Machine-learning estimates for materials that may not exist.

Calculations on a-Al<sub>0.59</sub>Ti<sub>0.3</sub>Ta<sub>0.11</sub>O<sub>x</sub>N<sub>y</sub> (N/(N+O) = 0.4) with ML-r2SCAN+rVV10 (remark: a learned potential made the glass) yield a density of 4.37 g/cm^3.

With an ML model of the study of adsorption in HSE06+D4 (starting from r2SCAN+rVV10's structures), we obtain for a (100) slab of chalcopyrite silver indium telluride a CO adsorption energy (HSE06+D4) of -0.15 eV.

With ML-r²SCAN, we obtain for a dilute Sc impurity in bcc tantalum a heat of solution ΔH<sub>sol</sub> from the pure element of 0.85 eV.

With ML-r2SCAN+rVV10, we obtain for monolayer PdS2 on RuO2(110) an unrelaxed work of adhesion of 0.50 J/m^2.

Calculations on a film of Co<sub>2</sub>FeAl(110) on Cu<sub>2</sub>O(110) with ML-r2SCAN+rVV10 (remark: this method failed a lab check) yield a separation work of 2.47 J/m^2.

With ML-r2SCAN+U, we obtain for Rb<sub>8</sub>Au<sub>2</sub>O<sub>3</sub> (C2/m, No. 12) a hole effective mass of 7.8 m0.

Calculations on PdC6N4H8Cl2 (P-1) with ML-r2SCAN+rVV10 yield an electron effective mass of 6.4 m0.

With ML-r2SCAN on a learned potential's paths, we obtain for vacancy-mediated Gd self-diffusion in Gd<sub>2</sub>Si<sub>2</sub>S<sub>7</sub> (P2<sub>1</sub>/c, No. 14) (ion charge: 3, path: the easiest) a diffusion barrier of 1.56 eV.

With ML-r2SCAN+rVV10, we obtain for a-Si<sub>0.66</sub>Mg<sub>0.31</sub>B<sub>0.03</sub>O<sub>1.675</sub> (remark: a learned potential made the glass) an E of 78 GPa.

With ML-r²SCAN, we obtain for Ba5In5O14 (P-3c1) a shear modulus G of 51 GPa.

With ML-HSE06 + SOC, we obtain for the In<sub>0.125</sub>Al<sub>0.875</sub>As<sub>0.3125</sub>P<sub>0.6875</sub>/InGaAs (In fraction 0.3125) interface (substrate: GaAs(001)) (remark: this method failed a lab check) a valence band offset of the first layer with respect to the second layer of -0.86 eV.

Calculations on the SiGe (Ge fraction 0.21875)/SiGe (Ge fraction 0.65625) interface (substrate: Si<sub>0.875</sub>Sn<sub>0.125</sub>(001)) with ML-HSE06 + SOC (remark: this method failed a lab check) yield a conduction band offset of the second layer with respect to the first layer of 0.40 eV.

Calculations on the Zr<sub>0.6</sub>Sr<sub>0.4</sub>O<sub>1.6</sub>/Si insulator-semiconductor interface with ML-r2SCAN with hybrid band edges, after melting in r2SCAN (remark: this method failed a lab check) yield a conduction band offset of the insulator with respect to the semiconductor of 1.47 eV.

With ML-r²SCAN, we obtain for La<sub>2</sub>Au<sub>3</sub>In<sub>4</sub>W<sub>2</sub> (Cmmm, No. 65) a shear modulus G of 37.3 GPa.

With ML-r²SCAN, we obtain for CaSc<sub>2</sub>Ir (Pnma, No. 62) an enthalpy of formation of -0.56 eV per atom.

Calculations on K<sub>3</sub>LuPa<sub>2</sub>O<sub>8</sub> (P-3m1, No. 164) with ML-r²SCAN yield an electron effective mass of 14.1 m0.

Calculations on Al-site As in AlN (aluminum nitride) (P6<sub>3</sub>mc, No. 186) with ML-r2SCAN with HSE06 band edges (remark: further charges may be stable) yield a (1+/0) defect level above the top of the valence band of 2.98 eV.

With ML-RPBE, we obtain for the (010) surface of Li3Pt13 (Amm2) a RPBE adsorption energy of H of -0.64 eV.

With ML-r2SCAN+U and HSE06, we obtain for KVOF3 (C2/m) a high-frequency dielectric constant ε<sub>∞</sub> of 2.36.

With ML-r2SCAN+rVV10, we obtain for a film of Hf<sub>5</sub>Ge<sub>3</sub>(10-10) on SrTiO<sub>3</sub>(100), coincidence cell 3 (remark: this method failed a lab check) a separation work of 2.94 J/m^2.

With ML-HSE06 + SOC, we obtain for the In<sub>0.25</sub>Ga<sub>0.75</sub>As<sub>0.25</sub>P<sub>0.75</sub>/Al<sub>0.75</sub>Ga<sub>0.25</sub>As<sub>0.9375</sub>Sb<sub>0.0625</sub> interface (substrate: Al<sub>0.5</sub>Ga<sub>0.5</sub>P(001)) (remark: this method failed a lab check) a conduction band offset of the second layer with respect to the first layer of -0.36 eV.

With ML-r2SCAN with HSE06 band edges, we obtain for the Y<sub>5</sub>Si<sub>3</sub>–Ge(110) interface (remark: this method failed a lab check) a φ<sub>Bn</sub> of 0.52 eV.

With ML-r²SCAN, we obtain for Na<sub>2</sub>GaF<sub>5</sub> (Cmcm, No. 63) an electron effective mass of 0.63 m0.

With ML-r²SCAN, we obtain for Ga<sub>4</sub>Sb<sub>3</sub>As (I-42m, No. 121) (temperature: 300) an average LTC at 300 K excluding isotope scattering, from r2SCAN Boltzmann transport calculations of 23.0 W/(m K).